Q: What does ML-HSE06 hybrid DFT give for HoCO3 [#2]?
A: The below-gap reflectance is 0.080.